Surrogate-model predictions for known or invented materials (not simulated directly).

ML-PBEsol+U predicts that YZn2MoO6 (Pc) has an εs of 30.4.

ML-r²SCAN gives CsMgP (P4/nmm) an εs of 11.4.

ML-r²SCAN gives CsYW2O8 (P2/c) an εs of 11.7.

ML-r2SCAN and r2SCAN+rVV10 predicts that CsRbLiI3 (Cmcm) has an εs of 6.08.